## LaSe/O-terminated diamond(110) interface
ML-DFT-r2SCAN results
energy per unit interface area: -2.22 J m⁻²

## TiSi2/c-BN(110) interface
ML-DFT-r2SCAN results
energy per unit interface area: 3.24 J m⁻²

## RhTe2/AlGaSb2(110) interface
ML-DFT-r2SCAN results
energy per unit interface area: 0.32 J m⁻²

## GdSi on GaN(000-1)
ML-DFT-r2SCAN results
energy per unit interface area: 0.41 J m⁻²